Rough figures, taken from calculations and perturbed at random

cubic SiGe in #216, Ar hopping between interstitial positions, ordered zinc-blende, charge state 0; approximate DFT (r2SCAN); migration barrier for 3D diffusion: 1.32 eV
monoclinic alumina in #12, As hopping between interstitial positions, θ-phase, charge state -1; approximate hybrid DFT (HSE06); migration barrier along [0 1 0]: 0.52 eV
cubic gallium antimonide in #216, diffusion of Ga-site B via Ga vacancies, zinc-blende, charge state -3; approximate DFT (r2SCAN); migration barrier for 3D diffusion: 3.03 eV
InP in F-43m, C migration by the interstitial mechanism, zinc-blende, charge 0, unpaired electrons: 2; approximate DFT (r2SCAN) (remark: If the spin changes on the way, to 0 unpaired electrons, the barrier in r2SCAN could be as low as 1.05 eV; If the spin changes on the way, to 0 unpaired electrons, the barrier in HSE06 could be as low as 1.12 eV); migration barrier for 3D diffusion: 0.67 eV